Neural-network predictions for known or invented materials.

* tetragonal ScMg2 in I4/mmm, Sc vacancy migration, path: the easiest: ML-r2SCAN on a learned potential's paths Em 0.72 eV
* ZnInFeO4 in R3m, Zn migration by the vacancy mechanism, charge: 2, path: the easiest: ML-r2SCAN on a learned potential's paths Em 1.10 eV
* tetragonal Ca4ZrTi3O12 in I4mm, O vacancy migration, ion charge: -2, path: the easiest: ML-r2SCAN on a learned potential's paths Em 0.58 eV
* Ba3Mn2RuO9 in R-3m, Mn migration by the vacancy mechanism, charge: 2, path: the easiest: ML-r2SCAN on a learned potential's paths Em 2.39 eV
* rhombohedral Sr3HoRhO6 in R-3c, O vacancy migration, ion charge: -2, path: the easiest: ML-r2SCAN on a learned potential's paths Em 0.99 eV
* cubic Sm2Gd4O9 in Ia-3, O vacancy migration, ion charge: -2, path: the easiest: ML-r2SCAN on a learned potential's paths Em 0.91 eV
* tetragonal Sr2Ni7GaP3 in I-4m2, Sr vacancy migration, path: the easiest: ML-r2SCAN on a learned potential's paths Em 0.87 eV
* PdTi35N36 in P4/mmm, N migration by the vacancy mechanism, path: the easiest: ML-r2SCAN on a learned potential's paths Em 2.52 eV